Formula; Space group; Method; Bandgap pressure coefficient αP [meV/GPa]
SnCa2As2; P2_1/c, #14; ML-r2SCAN meta-GGA; -14